Estimates, from a fitted model

# ML-estimated energy gap [eV]; ML-estimated formation enthalpy [eV per atom]
HfCd3Se2Cl6: 3.1 -1.42
K2Dy4GeO9 (space group P21, #4): 4.9 -3.22
Fe5VO6: 1.3 -1.67
Fe1.05Te0.94S0.06: 0.52 -0.17
Bi3.99Y0.01Ge3O12 (space group I-43d, #220): 4.0 -1.66
CaNb2V2Se11: 0.34 -0.87
Na3PO4: 6.1 -2.51
Rb3Ga7Ru9O30: 0.69 -1.61
Y2TiS5: 1.2 -2.02
Nd10S13.44W0.56O: 2.2 -2.41
B0.01Ga0.99As (space group F-43m, #216): 1.4 -0.40
La1.9Nd0.1TeO6: 4.2 -2.82
Sn0.14Ca0.86Se (space group Fm-3m, #225): 2.6 -1.97
NaScNb5NO13: 2.7 -2.84
BaLi2SiS4: 4.2 -1.64
GdAs2O4Br: 3.0 -2.08
EuHgGeS4: 2.3 -1.04
RbDyTe2: 2.3 -1.58
NaYb0.3Er0.7S2: 2.9 -2.06
P0.96As0.04I3: 2.4 -0.13
Ag3MoO4F: 3.0 -1.24
Ga1.88Fe0.12O3: 4.1 -2.20
BaYb2Te4: 1.3 -1.66
La6Cr3WSeO19: 2.4 -3.01
Tl3AuS2: 1.3 -0.31
Ba3ZnNiO6: 1.6 -2.27
NdLuO3: 5.4 -3.83
AgErSe1.96S0.04: 1.8 -1.34
Sn0.99In0.0196Al0.0004Ga0.02Te (space group Fm-3m, #225): 0.24 -0.29
PSeBr (space group P21/c, #14): 2.4 -0.28
ZnCa2O4: 3.6 -2.43
ZrTa0.4V0.6N3: 1.4 -1.31